Surrogate-model predictions

crystal & theory & remark & ideal work of separation (W$_{sep}$) [J/m^2] \\
\hline
CoPt(001)/BaAg$_5$(10$\bar{1}$0) junction & ML-estimated r2SCAN+rVV10 & - & 2.66 \\
YB$_6$(111)/Sn(100) junction & ML-estimated r2SCAN+rVV10 & - & 0.97 \\
I4/mmm In(101) on P63/mmc BaAgP(0001) & ML-estimated r2SCAN+rVV10 & this method failed a lab check: work of separation & 0.63 \\
CuAl(10$\bar{1}$)/Ta$_2$AlC(0001) junction & ML-estimated r2SCAN+rVV10 & - & 4.06 \\
P212121 ZnO2H2(001) on Fd-3m ZnAl2S4(100) & ML-estimated r2SCAN+rVV10 & - & 1.52 \\
Tc(0001)/LaBr$_3$(11$\bar{2}$0) junction & ML-estimated r2SCAN+rVV10 & this method failed a lab check: work of separation & 0.61 \\
Pd(100)/HoRh(111) junction & ML-estimated r2SCAN+rVV10 & - & 3.88 \\
CoSi$_2$(111)/Zr$_2$Se(010) junction & ML-estimated r2SCAN+rVV10 & - & 3.39 \\
P21/m MoTe2(001) on P-6m2 MoP(10-11) & ML-estimated r2SCAN+rVV10 & - & 1.35 \\
InBi(001)/Cd(0001) junction & ML-estimated r2SCAN+rVV10 & - & 0.54 \\
I-43d Cu15Si4(100) on P4/mcc NbTe4(100) & ML-estimated r2SCAN+rVV10 & - & 1.21 \\
SrHg(110)/Mo$_2$N(001) junction & ML-estimated r2SCAN+rVV10 & - & 1.85 \\